ML-r2SCAN+rVV10 shifted to the HSE06 gap predicts that H4 I3 N1 Pb1 (Pbca) has a birefringence at a wavelength of 589 nm of 0.06.
ML-r2SCAN shifted to the HSE06 gap predicts that Ag1 Ni1 Pa1 S3 (P2₁/m) has a birefringence at a wavelength of 589 nm of 1.0.